These calculated values have been blurred a little, so none is exact

wurtzite GaN (P63mc), nearest-neighbor V_Ga–F_N pair / approximate HSE06 hybrid DFT / binding energy Eb (F_N^{2+} + V_Ga^{1-} → (F_N-V_Ga)^{1+}, positive means attraction) 2.5 eV
diamond (C), nearest-neighbor Sn_C–Mg_C pair / approximate HSE06 hybrid DFT / binding energy Eb (Mg_C^{1+} + Sn_C^{0} + h⁺ → (Mg_C-Sn_C)^{2+}, positive means attraction) 4.77 eV
monoclinic HfO2 (P21/c), nearest-neighbor Si_Hf–S_O pair / approximate HSE06 hybrid DFT (remark: the host may rearrange around S_O–Si_Hf(+8); S_O–Si_Hf(+8) may not be converged; S_O(+8) may not be converged; a level of S_O–Si_Hf may be missing) / binding energy Eb (Fermi level at the host's own trapped hole's level, positive means attraction) 2.57 eV
HfZrO4 (Pc), nearest-neighbor Ti_Hf–Ga_Hf pair, compositionally ordered alloy / approximate HSE06 hybrid DFT / binding energy Eb (neutral defects, positive means attraction) 0.25 eV
4H-SiC, nearest-neighbor S_C–P_Si pair / approximate HSE06 hybrid DFT / binding energy Eb (neutral defects, positive means attraction) 1.23 eV